| crystal | space group | method | result |
|---|---|---|---|
| Ti3LuRbSO11 | #5 | ML-r2SCAN | non-SOC r2SCAN band gap 3.2 eV |
| C6H20CuGeO16 | P-1 | ML-r2SCAN+U+rVV10 | ΔE to next VB (same spin) 0.54 eV |